1. CaMnTc2NiP5 [Fmm2]: ML-DFT (r2SCAN) interband ε2 (0.5 eV) 34.8
2. PdPt5Ge2 [Pbam]: ML-DFT (r2SCAN) interband ε2 (0.5 eV) 14.2
3. La6Mg5Ni9Pt7Au [Fmmm, orthorhombic]: ML-DFT (r2SCAN) interband ε2 (0.5 eV) 70
4. Y3Mg3Hf2Ag [P-62m]: ML-DFT (r2SCAN) interband ε2 (0.5 eV) 65
5. Ni6Zn5Pd [P2/m]: ML-DFT (r2SCAN) interband ε2 (0.5 eV) 45.1
6. ordered LaHf0.125Zr0.875Se3 [Immm, orthorhombic]: ML-DFT (r2SCAN) interband ε2 (0.5 eV) 12.6
7. MoPd6Mg [P4/mmm, tetragonal]: ML-DFT (r2SCAN) interband ε2 (0.5 eV) 42.8
8. Ca2Au4Ge3Po [P-4m2]: ML-DFT (r2SCAN) interband ε2 (0.5 eV) 73